Learned estimates of DFT results for known or invented materials.

Compound & Symmetry & System & Method & Remark & Result \\
\hline
WC(10-10)/CaZrO$_3$(010) Schottky contact, coincidence cell 2 & - & - & ML-r2SCAN+rVV10 with HSE06 band edges & this method failed a lab check & Φ$_{Bn}$ 2.65 eV \\
AlBeZr$_3$C$_4$ & No. 15 & interchange of one C atom and one Al atom, charge: 0 & ML-DFT-r2SCAN & - & site-exchange energy for two neighboring atoms 7.42 eV \\